Calculated results with some random noise added

formula	symmetry	case	functional	remark	E(+2/+1) − E_VBM [eV]
polar orthorhombic HfO2	Pca21	lanthanum at a hafnium site	approximate HSE06	the host may rearrange around La_Hf(+1); the host may rearrange around La_Hf(+2)	0.87